Surrogate-model predictions for known or invented materials (not first-principles results):

Task: estimate the ML-HSE06+SOC result for the MgS1−xSex (x = 0.1875)/GaAs1−xPx (x = 0.25) heterojunction, strained to GaAs (001) (remark: this method failed a lab check).
Answer: valence band lineup (MgS0.8125Se0.1875 measured from GaAs0.75P0.25) -2.17 eV